Predictions of a model fitted to DFT for possibly hypothetical materials

We ran ML-r²SCAN on a neutral P vacancy in BaNi2P2 [I4/mmm] (P-rich) and found that its defect formation energy is 2.37 eV. When Rb$_{3}$SrNi$_{2}$F$_{9}$ [P-3m1, no. 164] is calculated with ML-r2SCAN+U, the hole mass is 24.7 m_e. We ran ML-HSE06+SOC on the InP$_{0.875}$As$_{0.125}$/Al$_{0.1875}$Ga$_{0.8125}$As$_{0.8125}$P$_{0.1875}$ heterojunction (substrate: GaAs(001)) (remark: this method failed a lab check) and found that its electron barrier from the first layer into the second is 0.43 eV. We ran ML-r2SCAN+rVV10 with HSE06 band edges on monolayer antimonene on Ru(10-11) (remark: this method failed a lab check) and found that its electron barrier is 0.95 eV. When Co with Ti in solid solution (600 K) is calculated with ML-r²SCAN, the free energy of segregation to grain boundaries is -0.36 eV. We ran ML-r²SCAN on the Fe/diamond(110) metal-semiconductor junction and found that its interface energy is 5.07 J/m². We ran ML-r2SCAN+rVV10 on Sc3C2 [Cmcm] and found that its estimated band gap is 0.00 eV. We ran ML-r²SCAN on Ag with Mg in solid solution (400 K) and found that its free energy of segregation to grain boundaries is -0.16 eV.